Learned estimates of DFT results (not simulated directly).

At the ML-DFT-r2SCAN level, Os2FeAl2B2 (131) (Cmmm) shows a surface energy per unit area of 2.2 J m⁻².

At the ML-DFT-r2SCAN level, LaMg4Ga2 (211) (P4_2/mnm) shows a surface energy per unit area of 0.9 J m⁻².

According to ML-DFT-r2SCAN, K3Y5Si3C13 (10-11) (P6_3/mcm) has a surface energy per unit area of 1.0 J m⁻².

According to ML-r2SCAN+rVV10, Li4TeO5 (110) (I4) has a surface energy per unit area of 0.9 J m⁻².